Formula, Functional, Remark, Effective work function [eV]
Tl3Hf on amorphous Al2O3, ML-r²SCAN, a learned potential made the glass; this method failed a lab check, 3.78